{"compound": "AcRhO3 (actinium rhodium oxide)", "space_group": "Pnma, no. 62", "method": "ML-r²SCAN", "CB1–CB2 separation [eV]": 0.00}
{"compound": "Na6GaAsP4", "space_group": "P21, no. 4", "method": "ML-r²SCAN", "CB1–CB2 separation [eV]": 0.07}
{"compound": "Fr2AcScTe4 (francium actinium scandium telluride)", "space_group": "P2/m, no. 10", "method": "ML-r2SCAN+rVV10", "CB1–CB2 separation [eV]": 0.14}
{"compound": "Sr2TaN3 (strontium tantalum nitride)", "space_group": "C2/c, no. 15", "method": "ML-r²SCAN", "CB1–CB2 separation [eV]": 0.17}
{"compound": "LaPO3", "space_group": "R3c", "method": "ML-r²SCAN", "CB1–CB2 separation [eV]": 0.02}
{"compound": "Na3BiSe3 (sodium bismuth selenide)", "space_group": "I-43m, no. 217", "method": "ML-r2SCAN+rVV10", "CB1–CB2 separation [eV]": 0.00}
{"compound": "SrMnSi2O6", "space_group": "Pbca, no. 61", "method": "ML-r²SCAN", "CB1–CB2 separation [eV]": 1.14}
{"compound": "Zn3H10C6N8O8", "space_group": "P21, no. 4", "method": "ML-r2SCAN+rVV10", "CB1–CB2 separation [eV]": 0.02}
{"compound": "CaPdP2O7", "space_group": "Imma", "method": "ML-r²SCAN", "CB1–CB2 separation [eV]": 0.59}
{"compound": "SrBe(PO4)F", "space_group": "Cc, no. 9", "method": "ML-r²SCAN", "CB1–CB2 separation [eV]": 1.26}
{"compound": "BaZn4Ga2Te6", "space_group": "Fmmm", "method": "ML-r2SCAN+rVV10", "CB1–CB2 separation [eV]": 0.29}
{"compound": "Ag6Mo2O7BrF3", "space_group": "P3m1, no. 156", "method": "ML-r²SCAN", "CB1–CB2 separation [eV]": 0.60}
{"compound": "ErPtF7 (erbium platinum fluoride)", "space_group": "P21/c, no. 14", "method": "ML-r²SCAN", "CB1–CB2 separation [eV]": 0.00}
{"compound": "SrHfN2", "space_group": "P4/nmm", "method": "ML-r²SCAN", "CB1–CB2 separation [eV]": 0.69}
{"compound": "C22H10Cl2F4", "space_group": "P-1, no. 2", "method": "ML-r2SCAN+rVV10", "CB1–CB2 separation [eV]": 0.18}
{"compound": "CsK2Au3Bi2", "space_group": "R-3m", "method": "ML-r2SCAN+rVV10", "CB1–CB2 separation [eV]": 0.65}